At the ML-r2SCAN meta-GGA level, As₆CuHf₆Y₅ in C2/m, No. 12 shows an Im ε_inter at ħω = 1.25 eV of 19. According to ML-r2SCAN meta-GGA, V3Sb(PO4)6 in P1 has a bulk modulus −V(∂P/∂V) of 59 GPa. At the ML-r2SCAN meta-GGA level, LaNiSi₃ in I4mm, No. 107 shows a ρ_0λ product of 19 ×10⁻¹⁶ Ω m². According to ML-r2SCAN meta-GGA, Ta10AlOs2Ru6 in Pm-3m has a Young's modulus E of 259 GPa.